Estimated by a model fitted to DFT

{"compound": "Pa(110) on Pr₂O₂Te(103)", "method": "surrogate r2SCAN+rVV10", "remark": "this method failed a lab check: work of separation", "work of separation [J/m²]": 2.22}
{"compound": "Ca(001) on AlF3(01−12) (rhombohedral trifluoride structure)", "method": "surrogate r2SCAN+rVV10", "remark": "this method failed a lab check: a work of adhesion's change between two substrates", "work of separation [J/m²]": 1.09}
{"compound": "P6/mmm NbAu2(10-10) on Pm-3m TbHg(110)", "method": "surrogate r2SCAN+rVV10", "work of separation [J/m²]": 3.27}
{"compound": "TaSi₂(0001) on Pt(111)", "method": "surrogate r2SCAN+rVV10", "work of separation [J/m²]": 5.43}
{"compound": "Re(0001)/LiCl(110) interface", "method": "surrogate r2SCAN+rVV10", "remark": "this method failed a lab check: a work of adhesion's change between two substrates", "work of separation [J/m²]": 0.5}
{"compound": "P63/mmc PtSn(10-10) on R3c BiFeO3(11-20)", "method": "surrogate r2SCAN+rVV10", "remark": "this method failed a lab check: work of separation", "work of separation [J/m²]": 1.59}
{"compound": "CoAl(110) on Bi2O3(010) (bismite structure)", "method": "surrogate r2SCAN+rVV10", "remark": "this method failed a lab check: a work of adhesion's change between two substrates", "work of separation [J/m²]": 1.16}
{"compound": "PdF₄(100) on La₂Pd₂O₅(110)", "method": "surrogate r2SCAN+rVV10", "work of separation [J/m²]": 2.75}
{"compound": "Tl(0001)/Pd₂Si(112̄1) interface", "method": "surrogate r2SCAN+rVV10", "remark": "this method has passed no lab check, and failed one on pairs that react", "work of separation [J/m²]": 1.51}
{"compound": "V₃S(110) on NbAs(001)", "method": "surrogate r2SCAN+rVV10", "work of separation [J/m²]": 3.81}
{"compound": "tetragonal YSi₂(101) on ScPd₃(100)", "method": "surrogate r2SCAN+rVV10", "work of separation [J/m²]": 3.43}
{"compound": "YPtSb(100) on TaON(111̄)", "method": "surrogate r2SCAN+rVV10", "work of separation [J/m²]": 1.29}
{"compound": "TiSi₂(111) [Fddd] on Na₂HgO₂(001)", "method": "surrogate r2SCAN+rVV10", "remark": "this method failed a lab check: work of separation", "work of separation [J/m²]": 0.83}
{"compound": "HfTe₃(001) on LuMg(100)", "method": "surrogate r2SCAN+rVV10", "work of separation [J/m²]": 2.55}
{"compound": "ScTe(101̄1) on Ti₅Se₄(110)", "method": "surrogate r2SCAN+rVV10", "work of separation [J/m²]": 0.92}
{"compound": "Ir₃Ge₇(110) on HfMo₂(110)", "method": "surrogate r2SCAN+rVV10", "work of separation [J/m²]": 3.98}